Approximate values: calculated results with some random noise added.

The approximate r²SCAN with HSE06 band edges functional places the p-SBH for ScAl3 on BAs(001) (remark: this method failed its lab check) at about 0.40 eV.
Applied to MoSeS on Bi2Se3 (remark: this method failed a lab check: barrier for holes), approximate r²SCAN+rVV10 with HSE06 band edges gives the ΔE_v (bottom layer relative to the top layer) as 0.05 eV.
Entry for the arsenic-vacancy pair (As_Ga–V_Ga) in zinc blende gallium arsenide (remark: As_Ga–v_Ga can rearrange into a lower defect; v_Ga can rearrange into a lower defect): approximate HSE06 hybrid DFT complex binding energy (neutral pair from neutral constituents, positive means attraction) = 2.27 eV.
The entry for the hafnium-scandium pair (Hf_Zr–Sc_Zr) in monoclinic zirconia records the approximate HSE06 hybrid DFT complex binding energy (E_F at midgap, positive means attraction) as -0.2 eV.
Estimated maximum saddle-point energy of jumps in which the solute moves for Bi migration by the vacancy mechanism in SiC (F-43m, 3C, on Si's site, paired with a vacancy of Si, charge -1, unpaired electrons: 2) (remark: The final single points moved r2SCAN's barrier by +0.19 eV, so it depends on the k-points, or on which electronic state a run finds; At the lowest form or the saddle a carrier is only weakly bound, and spreads over much of the supercell; In HSE06 the form with 0 unpaired electrons is 0.09 eV lower, and its own barrier is 4.93 eV) (approximate HSE06 hybrid DFT): 3.6 eV.
What does approximate r2SCAN meta-GGA give for the energy of segregation from the germanium interior to the interface of In in place of Ge or Si at the interface of Ge on Si0.25Ge0.75(001) (0.79×10¹⁴ per cm²) (remark: the alloy is an ordered stand-in)? 0.03 eV.
Next is the sulfur-silicon pair (S_Ge–Si_Ge) in diamond-cubic germanium (No. 227), where approximate HSE06 hybrid DFT puts the complex binding energy (E_F at midgap, positive means attraction) at -0.2 eV.
Approximate r2SCAN meta-GGA puts the energy of segregation from the germanium interior to the interface for Mg in place of Ge or Si at the interface of Si0.5Ge0.5 on Ge(001) (0.78×10¹⁴ per cm²) (remark: the alloy is an ordered stand-in) at 0.00 eV.
[approximate r²SCAN (VASP, unrelaxed)] The segregation energy ΔE_seg vs. bulk for the phosphorus impurity occupying silicon site 4 in plane 3, surrounded by 4 Si, at an amorphous Ti₀.₅₀Si₀.₅₀ contact on silicon (sample 14) is -0.6 eV.
